{"formula": "Mg₄IrPd₂", "sg": "R3̄m, no. 166", "xc": "ML-r²SCAN", "formation energy [eV per atom]": -0.49}